Estimates, from a fitted model

# ML-estimated lattice constant c [Å]; ML-estimated formation energy [eV/atom]; ML-estimated coefficient of thermal conductivity [W m⁻¹ K⁻¹]
NaAs$_{4}$ClO$_{6}$ (P6/mmm, no. 191): 8.31, -1.46, 2.5
PtRb$_2$Cl$_4$I$_2$ (I4/mmm, tetragonal): 9.51, -1.23, 0.65
B$_{3}$Co (P4$_{2}$/mnm, no. 136): 5.91, -0.20, 22
NdLaAg (P-62m): 5.24, -0.21, 7.3
Na14As2(N2O)3 (P-3): 7.15, -0.68, 2.6
Nb$_{2}$RuB$_{2}$ (P4/mbm, no. 127): 3.447, -0.69, 30
Ti$_{3}$Ir$_{2}$Se (P6$_{3}$/mmc, no. 194): 6.79, -0.94, 4.1
Ru$_{0.95}$Fe$_{0.05}$ (P6$_{3}$/mmc, no. 194): 5.83, 0.02, 73
Rb$_{2}$AgLaBr$_{6}$ (I4/mmm, no. 139): 11.62, -1.85, 0.36
V$_{5}$Pt$_{2.3}$Ge$_{0.7}$ (P6$_{3}$/mcm, no. 193): 5.54, -0.45, 4.2
LaHS (P4/nmm, no. 129): 7.22, -1.77, 3.0
Sr$_{2}$MnGaO$_{4.51}$F$_{1.49}$ (P4/mmm, no. 123): 12.94, -2.85, 2.6
Sr$_{3}$V$_{4}$CuO$_{14}$ (P4$_{1}$2$_{1}$2, no. 92): 7.86, -2.68, 1.9
EuGePd$_{2}$ (P6$_{3}$/mmc, no. 194): 9.27, -0.81, 12
Er$_{0.09}$Gd$_{0.91}$VO$_{4}$ (I4$_{1}$/amd, no. 141): 6.23, -3.16, 7.7
Cs$_{5}$Hf$_{6}$AgSe$_{27}$ (P31c, no. 159): 9.60, -1.08, 0.53
Re$_{0.89}$W$_{0.11}$B$_{2}$ (P6$_{3}$/mmc, no. 194): 9.68, -0.43, 66
Pd$_{5}$HgO (P4/mmm, no. 123): 7.07, -0.29, 34
Rb3LiF7 (P4/mbm): 6.68, -2.24, 1.2
DyMnSbO (P4/nmm, no. 129): 9.67, -1.88, 3.2
Ca$_{16}$Er$_{5}$Sc$_{3}$As$_{12}$ (P-62m, no. 189): 8.02, -1.12, 1.3
PbSbSe2Br (I4/mmm): 21.17, -0.48, 0.50
NaAl$_{0.8}$Ga$_{0.2}$Si (P4/nmm, no. 129): 8.32, -0.19, 3.4
Nb$_{2}$N$_{0.26}$O$_{0.74}$ (P-31m, no. 162): 5.35, -1.30, 17